This document contains no calculations or measurements, only machine-learned estimates of what each named method would give. Some random noise has been added.

The pairing energy (isolated neutral defects minus neutral pair, positive if bound) obtained with estimated HSE06 for a defect pair in Si with Be on the Si sublattice next to interstitial Zn is 2.5 eV.
The estimated HSE06 result for the complex binding energy (sum of the two neutral formation energies minus that of the neutral pair) of Zn substituting for Si adjacent to Cl on the O sublattice in orthorhombic Si2N2O is 6.9 eV.
If you need the overall binding energy for a vacant site bordered by two Zn in substitutional positions in Si (Fd-3m) (remark: all defects neutral), estimated HSE06 gives 3.6 eV.
Modelling Au(001) bonded to MoO2(010) (tugarinovite structure) with Cl at 1.9 atoms per nm² in between (remark: this method has passed no lab check, and failed one on pairs that react) with estimated r2SCAN+rVV10, one finds that the relaxed work of adhesion is about 0.52 J/m2.
Turning to the interface between Nb(110) and B-type pentoxide-type Nb2O5(111) containing B at 10.9 atoms per nm² (remark: this method failed a lab check: a work of adhesion's change between two substrates), the estimated r2SCAN+rVV10 relaxed work of separation (impurity left on the energetically preferred surface) amounts to about 1.2 J/m2.
For Ir(111) in contact with Ru-ended RuSi(111) (caesium chloride structure) across an interface containing 1.4e15 S atoms per square centimetre (remark: not checked against measurements), the estimated r2SCAN work of separation (relaxed, with the impurity staying on whichever surface gives the lower energy) is 1.7 J/m².
For the 1NN complex of the Nb_Ge substitutional defect with an interstitial W atom in SiGe (F-43m), estimated HSE06 gives the defect-pair binding energy (all species neutral, positive for attraction) as about 1.31 eV.
Estimated r2SCAN bulk-to-interface segregation energy for an interface between Zr2Si and Ge(001) containing Sb substituting for Ge (remark: an idealized interface): -1.7 eV.
In estimated r2SCAN+rVV10, the relaxed film-substrate work of separation associated with Mg(0001) on rock salt-type MgO(001) with F at a coverage of 0.56 ML between them (remark: this method failed a lab check: a work of adhesion's change between two substrates) is about 0.59 J/m².
Checked the estimated r2SCAN+rVV10 relaxed work of separation (impurity left on the energetically preferred surface) for the interface between Ag(111) and FeB-type HfSi(111) containing C at a coverage of 3/4 ML (remark: this method has passed no lab check, and failed one on pairs that react) and got 1.3 J/m².
The estimated HSE06 pairing energy (isolated neutral defects minus neutral pair, positive if bound) for an interstitial Mo atom as a nearest neighbour of the Bi-on-Hf substitution in HfSiO4 is 2.5 eV.
In estimated r2SCAN, the relaxed work of separation (impurity left on the energetically preferred surface) associated with TaSi2(0001) (C40 structure) coated with Al(001), with C at a coverage of 0.42 ML at the boundary (remark: not checked against measurements) is about 2.21 J/m².
Entry for a single F interstitial at the buried interface of YNi-covered Si(001) (remark: an idealized interface): estimated r2SCAN interfacial dopant segregation energy = about -2.5 eV.
The entry for the Bi(0001)/wurtzite-type AlN(10-10) interface with S at a dose of 4.6e14 cm^-2 (remark: this method failed its lab check) records the estimated r2SCAN+rVV10 work of separation as 0.4 J/m2.
For GdSi2 on Si(110) with As occupying one Si site at the interface (remark: an idealized interface), the estimated r2SCAN interfacial segregation energy (energy at the preferred interface site, taking the semiconductor interior as zero) is -1.5 eV.
Evaluating the work of adhesion (energy per area to part the interface into relaxed surfaces, leaving the impurity where the energy is lower) for W(110) bonded to Ti-ended Ti5Si3(0001) (Mn5Si3 structure) with an amount of B equivalent to 0.40 ML in between (remark: not checked against measurements) with estimated r2SCAN gives 4.82 J/m2.
